Compound & Space group & Method & Mean electron mass [electron masses] \\
\hline
Ga3Sn5F19 & P3 & ML-r2SCAN meta-GGA & 1.32 \\
Ra2ZnSi2O7 & C2/c & ML-r2SCAN+rVV10 & 0.41 \\
KLi3Ti2F12 & R-3 & ML-r2SCAN meta-GGA & 44 \\
Sr2PdIrO6 & C2/m & ML-r2SCAN meta-GGA & 5.2 \\
RbBa(NH2)3 & C2/c & ML-r2SCAN meta-GGA & 0.48 \\
Cs2NpBr5F & I4mm & ML-r2SCAN+rVV10 & 19.0 \\
Sc2(CO3)3 (scandium carbonate) & R32 & ML-r2SCAN meta-GGA & 4.7 \\
RbSr3BiO6 & R-3c & ML-r2SCAN meta-GGA & 0.51 \\